{"formula": "BaSe(100) [Fm-3m] covered by Ir(111) [Fm-3m]", "xc": "ML-r2SCAN+rVV10 with HSE06 band edges", "remark": "this method failed a lab check", "n-type Schottky barrier height [eV]": 0.76}